Formula & Space group & Theory & F$_{vib}$ including zero-point energy at 298 K [meV per atom] \\
\hline
Sr4RhSbO8 & Cmmm & ML-r2SCAN & 21 \\
triclinic Al$_{3}$Na$_{4}$Si$_{3}$O$_{12}$I & P-1 & ML-r2SCAN & 54 \\
tetragonal rubidium pertechnetate (RbTcO$_{4}$) & I4$_{1}$/a & ML-r2SCAN & 15 \\
cubic Zn$_{3}$Ca$_{3}$Se$_{2}$O$_{12}$ & Ia-3d & ML-r2SCAN & 46 \\
rhombohedral V$_{9}$Ti$_{3}$MgO$_{16}$ & R-3m & ML-r2SCAN+U & 49 \\
trigonal EuYbO$_{3}$ & P-3c1 & ML-r2SCAN & 16 \\
cubic NiTiTe & F-43m & ML-r2SCAN & -16 \\
rhombohedral Mg$_{4}$Si$_{3}$As$_{6}$Te & R3 & ML-r2SCAN & -6 \\
Ca2ZnN & P4bm & ML-r2SCAN & -7 \\
BaSm2PtO5 & P4/mbm & ML-r2SCAN & 10 \\
KN3 & I4/mcm & ML-r2SCAN & 51 \\
orthorhombic AlAg$_{2}$F$_{5}$ & Immm & ML-r2SCAN & 7 \\
orthorhombic CoNiMg$_{14}$O$_{16}$ & Pmmm & ML-r2SCAN+U & 56 \\
monoclinic InYNd$_{2}$O$_{6}$ & C2 & ML-r2SCAN & 23 \\
cubic Th$_{3}$Hf$_{2}$C$_{5}$ & Im-3m & ML-r2SCAN & 8 \\
monoclinic Ag$_{2}$Al$_{2}$SeGa$_{3}$ & C2 & ML-r2SCAN & -34 \\